Neural-network predictions for materials that may not exist (not calculations)

With ML-r2SCAN meta-GGA, we obtain for Pd2MnSi [Fm-3m, no. 225] (remark: without LO-TO splitting) a top optical phonon of 255 cm⁻¹. Calculations on NiSi [P6/mmm] with ML-r2SCAN meta-GGA (remark: without LO-TO splitting) yield a top optical phonon of 437 cm⁻¹. With ML-r²SCAN+U, we obtain for NiTcSb2O6 [P21/c] (remark: without LO-TO splitting) a top optical phonon of 701 cm⁻¹. With ML-HSE06 hybrid DFT, we obtain for Ga2Zr3Nb2Pt12 [P21/c, no. 14] (remark: without LO-TO splitting) a top optical phonon of 254 cm⁻¹. Calculations on Rb6Fe4Sn2SeS11 [P-1, no. 2] with ML-r²SCAN+rVV10 (remark: without LO-TO splitting) yield a top optical phonon of 389 cm⁻¹. Calculations on PdAlS [P213, no. 198] with ML-r2SCAN meta-GGA (remark: without LO-TO splitting) yield a top optical phonon of 394 cm⁻¹. Calculations on W6O15N [Cm, no. 8] with ML-PBEsol+U (remark: without LO-TO splitting) yield a top optical phonon of 1019 cm⁻¹. Calculations on BaMg2Be6Si7O19 [Imma, no. 74] with ML-r2SCAN meta-GGA (remark: without LO-TO splitting) yield a top optical phonon of 1143 cm⁻¹. Calculations on Nb15As12P [Pmmn, no. 59] with ML-r2SCAN meta-GGA (remark: without LO-TO splitting) yield a top optical phonon of 349 cm⁻¹. Calculations on Ir2AsO5 [Cc, no. 9] with ML-r2SCAN meta-GGA (remark: without LO-TO splitting) yield a top optical phonon of 768 cm⁻¹. With ML-r2SCAN meta-GGA, we obtain for AgMgIrF6 [P-31c] (remark: without LO-TO splitting) a top optical phonon of 559 cm⁻¹. With ML-r²SCAN+rVV10, we obtain for InAlI4 [P21/m, no. 11] (remark: without LO-TO splitting) a top optical phonon of 361 cm⁻¹. With ML-r2SCAN meta-GGA, we obtain for Ba2RaSi4Ge2O15 [P-1, no. 2] (remark: without LO-TO splitting) a top optical phonon of 1084 cm⁻¹. With ML-r2SCAN meta-GGA, we obtain for Lu2Tl2GeMoO11 [I41/a, no. 88] (remark: without LO-TO splitting) a top optical phonon of 801 cm⁻¹. Calculations on ZrV19Fe2Sn3Pd3 [P-62m] with ML-r2SCAN meta-GGA (remark: without LO-TO splitting) yield a top optical phonon of 333 cm⁻¹. With ML-r²SCANh, we obtain for MgAl4P4Se [R3m, no. 160] (remark: without LO-TO splitting) a top optical phonon of 471 cm⁻¹. With ML-r²SCAN+rVV10, we obtain for Rb2PaPu2Se6 [C2/m, no. 12] (remark: without LO-TO splitting) a top optical phonon of 184 cm⁻¹. With ML-r2SCAN meta-GGA, we obtain for Cs6YScTe6 [C2/m, no. 12] (remark: without LO-TO splitting) a top optical phonon of 221 cm⁻¹. Calculations on yttrium sesquibromide (Y2Br3) [C2/m, no. 12] with ML-r²SCAN+rVV10 (remark: without LO-TO splitting) yield a top optical phonon of 220 cm⁻¹. Calculations on Al32BiAs31 [P-43m] with ML-r²SCANh (remark: without LO-TO splitting) yield a top optical phonon of 407 cm⁻¹. Calculations on Ho2O2Se [P-3m1] with ML-r²SCAN+U (remark: without LO-TO splitting) yield a top optical phonon of 462 cm⁻¹. Calculations on BeCdSeS [I213, no. 199] with ML-r2SCAN meta-GGA (remark: without LO-TO splitting) yield a top optical phonon of 544 cm⁻¹. Calculations on Al16Te7SeS16 [Amm2, no. 38] with ML-r²SCAN+U (remark: without LO-TO splitting) yield a top optical phonon of 536 cm⁻¹. Calculations on Sr18Ca12Te5S15O10 [P4/mmm, no. 123] with ML-r²SCAN+rVV10 (remark: without LO-TO splitting) yield a top optical phonon of 485 cm⁻¹. Calculations on barium metaantimonate (BaSb2O6) [P63/mcm, no. 193] with ML-r2SCAN meta-GGA (remark: without LO-TO splitting) yield a top optical phonon of 682 cm⁻¹. Calculations on La2ZrTe4Se [Pnma] with ML-r²SCAN+rVV10 (remark: without LO-TO splitting) yield a top optical phonon of 216 cm⁻¹. With ML-r²SCAN+rVV10, we obtain for BaAlAs [P213, no. 198] (remark: without LO-TO splitting) a top optical phonon of 334 cm⁻¹. Calculations on GeSeS [C2/m, no. 12] with ML-r²SCAN+rVV10 (remark: without LO-TO splitting) yield a top optical phonon of 399 cm⁻¹. With ML-r²SCANh, we obtain for TiTaSbO6 [P-1, no. 2] (remark: without LO-TO splitting) a top optical phonon of 895 cm⁻¹. Calculations on Fr2Gd2NbF13 [P21, no. 4] with ML-r2SCAN meta-GGA (remark: without LO-TO splitting) yield a top optical phonon of 626 cm⁻¹. With ML-r²SCAN+U, we obtain for MgZn2(VO4)2 [P21/c, no. 14] (remark: without LO-TO splitting) a top optical phonon of 955 cm⁻¹. Calculations on FrRu2O8 [R-3m, no. 166] with ML-r2SCAN meta-GGA (remark: without LO-TO splitting) yield a top optical phonon of 943 cm⁻¹.